Crystal  Symmetry  Method  Refractive index at 589 nm
HfMoO5  Pnma  ML-r²SCAN shifted to the HSE06 gap  1.97
Hg3AtF2  P-1  ML-r²SCAN+rVV10 shifted to the HSE06 gap  2.98
C8H20I4P2In  Fmm2  ML-r²SCAN+rVV10 shifted to the HSE06 gap  1.99
Bi3SbSe2O4  I4/mmm  ML-r²SCAN shifted to the HSE06 gap  4.19
Sc2AlVW2O12  P1  ML-r²SCAN+U shifted to the HSE06 gap  2.30
Mn2GdNpO6  Fm-3m  ML-r²SCAN shifted to the HSE06 gap  2.46
La3CrO6  R-3  ML-r²SCAN+U shifted to the HSE06 gap  2.04
Ba4Ca7Ce2Sb3As7  Pnma  ML-r²SCAN+rVV10 shifted to the HSE06 gap  3.64
Lu2WO6  I41/acd  ML-r²SCAN shifted to the HSE06 gap  2.15
C8H12O6P2  P21/c  ML-r²SCAN+rVV10 shifted to the HSE06 gap  1.70
boron phosphide (BP)  P6_3mc  ML-r²SCAN shifted to the HSE06 gap  3.01
Ca2ZnAs2  Ibam  ML-r²SCAN shifted to the HSE06 gap  3.60
ScUO4  R-3m  ML-r²SCAN shifted to the HSE06 gap  2.32
C21H14Fr2O  I41/acd  ML-r²SCAN+rVV10 shifted to the HSE06 gap  1.89
C15H17ClV2O  P-1  ML-r²SCAN+rVV10 shifted to the HSE06 gap  1.91
Si3Al4  P-43m  ML-r²SCAN shifted to the HSE06 gap  4.88
gallium(II) sulfide (GaS)  P-6m2  ML-r²SCAN+rVV10 shifted to the HSE06 gap  2.63
Fr4NbAgH6F6  P1  ML-r²SCAN shifted to the HSE06 gap  1.68
Sr2InYSe5  Cmc21  ML-r²SCAN+rVV10 shifted to the HSE06 gap  2.73
Cs2PaI4Br2  C2/m  ML-r²SCAN+rVV10 shifted to the HSE06 gap  1.87
Rb3Zn2F7  Cmmm  ML-r²SCAN+U+rVV10 shifted to the HSE06 gap  1.51
Rb2Na2Ti2Br9Cl3  P312  ML-r²SCAN shifted to the HSE06 gap  2.04
FrAu3Se2  P-3m1  ML-r²SCAN shifted to the HSE06 gap + spin-orbit coupling  2.83
C5H4  P21/c  ML-r²SCAN+rVV10 shifted to the HSE06 gap  2.03